Crystal	Space group	Functional	Remark	Result
LiZn7Ni7AlO16	R3m	ML-r2SCAN+U	without LO-TO splitting	highest zone-center phonon 648 cm-1
Sn3MoO6	C2/c	ML-r2SCAN	-	static dielectric constant 28.1
(010)-oriented HfPoF6 surface	P2/c	ML-r2SCAN	-	ionization potential 6.82 eV
CuZr2N3	P-1	ML-r2SCAN	-	electronic permittivity by r2SCAN 10.4